Q: What does ML-r2SCAN+rVV10 give for trigonal Co2 Li2 Mn2 S10 Ti1 [P3̄m1, trigonal]?
A: The volume is 16.8 Å³ per atom.

Q: What does ML-r²SCAN give for tetragonal Hf-Pd-In compound Hf₈Pd₃In [P4/mmm, tetragonal]?
A: The universal elastic anisotropy index is 0.86.

Q: What does ML-r²SCAN give for tetragonal Mn-Pd-Cu-Au compound MnPdCuAu [I4̄m2, tetragonal]?
A: The lowest Drude plasma frequency is 4.46 eV.

Task: estimate the ML-HSE06 result for the (112̄2) face of hexagonal H1 Ho1 S1 [P6̄m2, hexagonal] (from the bulk band edges) (remark: 4f levels left out).
Answer: electron affinity (EA) 2.47 eV

Task: estimate the ML-r2SCAN+rVV10 result for monoclinic gallium hafnium telluride GaHf₂Te₄ [C2/m, monoclinic].
Answer: density 7.52 g cm⁻³

Task: estimate the ML-r²SCAN result for rhombohedral calcium titanium niobium nitride Ca₄TiNb₃N₈ [R3̄m, rhombohedral].
Answer: best-axis ρλ 13.1 ×10⁻¹⁶ Ω m²

Q: What does ML-r²SCAN give for triclinic lutetium zirconium mercury oxide Lu₂Zr₃Hg₃O₁₂ [P1̄, triclinic]?
A: The C66 is 63.1 GPa.

Task: estimate the ML-r2SCAN+U result for rhombohedral Co1 Cr2 Fe2 Mn2 O8 [R3̄, rhombohedral].
Answer: ab-plane effective electron mass 3.6 m_e

Task: estimate the ML-r²SCAN result for Sr4Zn6Cs19 [I23].
Answer: elastic modulus (E) 9.8 GPa

Task: estimate the ML-HSE06 result for orthorhombic platinum iridium oxide PtIrO₄ [Cmmm, orthorhombic].
Answer: volume 10.8 Å³ per atom

Task: estimate the ML-r²SCAN result for Ti3Pd4Bi4 [I-42m].
Answer: maximum longitudinal piezoelectric voltage coefficient 15 mV m/N

Q: What does ML-r2SCAN with HSE06 band edges give for a N dopant on an O site in orthorhombic barium gallium oxide Ba₂Ga₆O₁₁ [Pnnm, orthorhombic] (in the growth that favours it most) (remark: further charges may be stable)?
A: The formation energy E_f of the defect with charge -1 for a Fermi level at the top of the valence band is 4.41 eV.